compound  theory  unrelaxed separation energy per unit area [J/m²]
single-layer WSi$_{2}$N$_{4}$ on a Ga(010) electrode  ML-r2SCAN+rVV10  0.26
single-layer α-In$_{2}$Se$_{3}$ (tetrahedral In down) on an Y(10$\bar{1}$0) electrode  ML-r2SCAN+rVV10  6.19
single-layer antimonene on a NbN(100) electrode  ML-r2SCAN+rVV10  1.39
single-layer GeSe on a graphite electrode  ML-r2SCAN+rVV10  0.37
single-layer MoSe$_{2}$ on a Pt$_{3}$Sn(111) electrode  ML-r2SCAN+rVV10  0.92
single-layer Sb$_{2}$Te$_{3}$ on a Fe(110) electrode  ML-r2SCAN+rVV10  2.26
monolayer MoTe2 on PtTe  ML-r2SCAN+rVV10  0.35
single-layer TiS$_{3}$ on a Co(0001) electrode  ML-r2SCAN+rVV10  2.47